formula & method & remark & Young's modulus [GPa] \\
\hline
amorphous Al0.64P0.2Si0.16O1.78 & ML-r2SCAN+rVV10 & a learned potential made the glass & 100 \\